According to an ML model of a dielectric-dependent hybrid + SOC, a Sr0.5Pb0.5Zr0.5Hf0.5O3/CaSnO3 heterostructure, (001) orientation, at the in-plane lattice constant of KTaO3 (remark: this method failed a lab check) has a conduction band offset (CaSnO3 relative to Sr0.5Pb0.5Zr0.5Hf0.5O3) of -0.72 eV. According to an ML model of a dielectric-dependent hybrid + SOC, β-Al0.75Ga1.25O3/β-Al1.5Ga0.5O3 on β-Ga2O3(−201) (remark: this method failed a lab check) has a conduction band offset (β-Al1.5Ga0.5O3 relative to β-Al0.75Ga1.25O3) of 0.63 eV. According to an ML model of a dielectric-dependent hybrid + SOC, β-Al1.25Ga0.75O3/β-Al1.5Ga0.5O3 on β-Al0.25In0.25Ga1.5O3(001) (remark: this method failed a lab check) has a conduction band offset (β-Al1.5Ga0.5O3 relative to β-Al1.25Ga0.75O3) of 0.15 eV. According to an ML model of a dielectric-dependent hybrid + SOC, a SrxPb1−xZrO3 (x = 0.5)/SrSnO3 heterostructure, (001) orientation, at the in-plane lattice constant of SrSnO3 (remark: this method failed a lab check) has a conduction band offset (SrSnO3 relative to Sr0.5Pb0.5ZrO3) of -1.43 eV. At the ML model of a dielectric-dependent hybrid + SOC level, a KTaO3/LaGaxSc1−xO3 (x = 0.5) heterostructure, (001) orientation, at the in-plane lattice constant of Ba0.5Pb0.5TiO3 (remark: this method failed a lab check) shows a conduction band offset (LaGa0.5Sc0.5O3 relative to KTaO3) of 2.96 eV. According to an ML model of a dielectric-dependent hybrid + SOC, a β-AlxIn1−xGaO3 (x = 0.75)/β-(AlxGa1−x)2O3 (x = 0.375) heterostructure, (−201) orientation, at the in-plane lattice constant of β-In0.25Ga1.75O3 (remark: this method failed a lab check) has a conduction band offset (β-Al0.75Ga1.25O3 relative to β-Al0.75In0.25GaO3) of 0.01 eV. At the ML model of a dielectric-dependent hybrid + SOC level, a CaSnxTi1−xO3 (x = 0.5)/AgNbO3 heterostructure, (001) orientation, at the in-plane lattice constant of PrScO3 (remark: this method failed a lab check) shows a conduction band offset (AgNbO3 relative to CaSn0.5Ti0.5O3) of -1.47 eV. According to an ML model of a dielectric-dependent hybrid + SOC, a KNbO3/KTaxNb1−xO3 (x = 0.5) heterostructure, (001) orientation, at the in-plane lattice constant of Ca0.5Pb0.5Zr0.5Hf0.5O3 (remark: this method failed a lab check) has a conduction band offset (KTa0.5Nb0.5O3 relative to KNbO3) of 0.24 eV.